Estimated by a model fitted to DFT

C-type Y2O3, defect pair of a substitutional S impurity at the O site and a substitutional C impurity at the Y site by surrogate HSE (remark: shallow levels aren't counted) -> (3−/4−) defect level above the top of the valence band 5.36 eV
monoclinic ZrO2 (space group P21/c), Mg on Zr's site next to a vacancy of Zr by estimated HSE (remark: shallow levels aren't counted) -> (0/2−) defect level above the top of the valence band 1.63 eV
Si-I, defect pair of substitutional S and substitutional F by ML-predicted HSE (remark: shallow levels aren't counted) -> (0/−) defect level above the top of the valence band 1.12 eV
α-quartz SiO2 (space group P3221), As on O's site next to interstitial K by ML-HSE (remark: shallow levels aren't counted) -> (+/0) defect level above the top of the valence band 2.85 eV
4H-SiC (space group P6_3mc), defect pair of a substitutional F impurity at the Si site and a substitutional Cl impurity at the C site by estimated HSE (remark: shallow levels aren't counted) -> (+/0) defect level above the top of the valence band 1.53 eV
C (space group Fd-3m), defect pair of substitutional Te and substitutional Si by surrogate HSE (remark: shallow levels aren't counted) -> (2+/+) defect level above the top of the valence band 2.78 eV
m-HfO2, defect pair of the Li interstitial and the C interstitial by surrogate HSE (remark: shallow levels aren't counted) -> (+/−) defect level above the top of the valence band 3.25 eV
CuAu-I ordered GaInAs2, defect pair of a substitutional Na impurity at the In site and a substitutional Mg impurity at the Ga site, an ordered alloy by ML-estimated HSE (remark: shallow levels aren't counted) -> (0/−) defect level above the top of the valence band 0.13 eV
bixbyite In2O3 (space group Ia-3), defect pair of the Cu interstitial and a substitutional Hf impurity at the In site by ML-predicted HSE (remark: shallow levels aren't counted) -> (3+/2+) defect level above the top of the valence band 1.02 eV
A-La2O3, defect pair of a La vacancy defect and a substitutional Nb impurity at the La site by estimated HSE (remark: shallow levels aren't counted) -> (−/2−) defect level above the top of the valence band 4.05 eV
wurtzite GaN (space group P63mc), B on Ga's site next to Na on Ga's site by estimated HSE (remark: shallow levels aren't counted) -> (+/0) defect level above the top of the valence band 0.26 eV
h-BN (space group P63/mmc), Sr on B's site next to interstitial B by estimated HSE (remark: shallow levels aren't counted) -> (+/0) defect level above the top of the valence band 2.23 eV
wurtzite BeO (space group P63mc), F on O's site next to Y on Be's site by ML-predicted HSE (remark: shallow levels aren't counted) -> (2+/0) defect level above the top of the valence band 6.03 eV
sinoite (Si2N2O), defect pair of an O vacancy defect and a substitutional Se impurity at the N site by estimated HSE (remark: shallow levels aren't counted) -> (3+/+) defect level above the top of the valence band 0.58 eV
anatase (TiO2), defect pair of the Mn interstitial and the Fe interstitial by ML-HSE (remark: shallow levels aren't counted) -> (3+/2+) defect level above the top of the valence band 2.68 eV
HfSiO4 (space group I4_1/amd), defect pair of an O vacancy defect and a substitutional Mg impurity at the Hf site by ML-HSE (remark: shallow levels aren't counted) -> (2+/0) defect level above the top of the valence band 0.51 eV
ZnGaInO4 (space group P2/m), defect pair of a substitutional Re impurity at the Zn site and a substitutional Fe impurity at the Ga site, an ordered alloy by ML-predicted HSE (remark: shallow levels aren't counted) -> (4+/3+) defect level above the top of the valence band 0.98 eV
wurtzite AlN (space group P63mc), Hf on Al's site next to Mn on Al's site by ML-predicted HSE (remark: shallow levels aren't counted) -> (+/0) defect level above the top of the valence band 1.75 eV
zinc-blende SiGe (space group F-43m), defect pair of a substitutional P impurity at the Si site and a substitutional As impurity at the Ge site, an ordered alloy by ML-estimated HSE (remark: shallow levels aren't counted) -> (2+/+) defect level above the top of the valence band 0.43 eV
beta-Si3N4 (space group P63/m), Be on Si's site next to Ga on Si's site by estimated HSE (remark: shallow levels aren't counted) -> (2−/3−) defect level above the top of the valence band 2.42 eV
corundum (Al2O3), defect pair of a substitutional Cd impurity at the Al site and a substitutional Ca impurity at the Al site by ML-predicted HSE (remark: shallow levels aren't counted) -> (0/−) defect level above the top of the valence band 1.17 eV
α-quartz GeO2, defect pair of a substitutional S impurity at the O site and a substitutional Be impurity at the Ge site by ML-estimated HSE (remark: shallow levels aren't counted) -> (3+/2+) defect level above the top of the valence band 0.81 eV
zinc-blende InP, defect pair of the Co interstitial and a substitutional Ga impurity at the P site by estimated HSE (remark: shallow levels aren't counted) -> (3+/2+) defect level above the top of the valence band 0.1 eV
2H-WS2, defect pair of a substitutional Ta impurity at the W site and a substitutional Be impurity at the W site by estimated HSE (remark: shallow levels aren't counted) -> (2−/3−) defect level above the top of the valence band 1.3 eV
zinc-blende GaAs (space group F-43m), Ag on Ga's site next to N on As's site by estimated HSE (remark: shallow levels aren't counted) -> (−/2−) defect level above the top of the valence band 0.55 eV
2H-MoS2 (space group P63/mmc), Nb on Mo's site next to Ti on Mo's site by ML-predicted HSE (remark: shallow levels aren't counted) -> (2−/3−) defect level above the top of the valence band 1.14 eV
wurtzite ZnO, defect pair of a substitutional Se impurity at the O site and a substitutional P impurity at the O site by estimated HSE (remark: shallow levels aren't counted) -> (0/−) defect level above the top of the valence band 1.75 eV
zinc-blende ZnS (space group F-43m), defect pair of a S vacancy defect and a substitutional Ti impurity at the Zn site by surrogate HSE (remark: shallow levels aren't counted) -> (4+/3+) defect level above the top of the valence band 0.37 eV